Machine-learning estimates, not calculations

TaN(11-20) [P-62m] grown on TiC(100) was studied in ML-predicted r²SCAN+rVV10, where its ideal work of separation equals 1.3 J m⁻².

Within ML-predicted r²SCAN+rVV10, the LiAlO2(100) (γ-LiAlO2 structure)/Fe(110) interface (remark: this method failed a lab check: a work of adhesion's change between two substrates) is found to have an ideal work of separation of 0.9 J m⁻².

Within ML-predicted r²SCAN+rVV10, TaB(111) grown on PdGe(011) is found to have an ideal work of separation of 3 J m⁻².

Within ML-predicted r²SCAN+rVV10, Ti3SiC2(0001) grown on PrB6(111) is found to have an ideal work of separation of 3.8 J m⁻².

Fddd TiGe2(001) on F-43m CuI(111)A was studied in ML-predicted r²SCAN+rVV10 (remark: this method failed a lab check: work of separation), where its ideal work of separation equals 0.8 J m⁻².

the NiGe(210) (MnP structure)/Pt(001) interface was studied in ML-predicted r²SCAN+rVV10 (remark: this method has passed no lab check, and failed one on pairs that react), where its ideal work of separation equals 3.6 J m⁻².

Within ML-predicted r²SCAN+rVV10, LaInO3(100) grown on PbS(110) is found to have an ideal work of separation of 1 J m⁻².

R-3m Sb2Te2Se(0001) on F-43m InP(111)B was studied in ML-predicted r²SCAN+rVV10, where its ideal work of separation equals 0.3 J m⁻².